Estimated by a model fitted to DFT

compound & method & work per unit area to separate the interface into two free surfaces [J/m2] \\
\hline
orthorhombic FeAl₆(001)/orthorhombic Y₄C₅(010) interface & ML-estimated r2SCAN+rVV10 & 2.74 \\